Estimates, from a fitted model

ML-estimated band gap energy [eV]:
Fm-3m CaTe0.75S0.25: 3.7
Co0.1Mn0.9O: 3.6
La2Ga0.3135In0.0165SbS5: 1.9
DyB2.4O3.6: 4.1
I-42m Rb2CdSiTe4: 1.9
Rb7NbAs3.96N0.04: 1.2
EuAl3P4: 1.6
NiSSe0.6Te0.4: 0.55
Na2CdSe2O8: 4.3
KBiSSe: 1.1
Sr0.999Eu0.001ClI: 5.9
CsLa0.05Y0.95Se2: 3.1
Co0.5Ni0.5GeO3: 3.2
BaGa2Te4: 1.4
LiSmSiO4: 6.8
K0.97Cs0.03Cl: 8.4
LiRb2SmBr6: 5.1
Li2Ga2SiSe6: 3.1
LaV1.25P0.75BiO8: 2.9
CsAlS2: 4.7
Cs0.95Na0.05CuZrS3: 1.4
Y(GaS2)3: 2.9
RbPr(SO4)2: 7.2
Y3P3ZnSe13: 1.9
Al0.3Nd1.7O3: 5.3
Li3EuSb2: 0.9
MoSe1.66Te0.34: 1.4
HRuSe2O8: 2.2
Cm NaZnInSe3: 2.4
K5In3Se7: 2.5
MgAl2Te2S2: 3.2
P21/c Nb2Cd3Se9: 1.5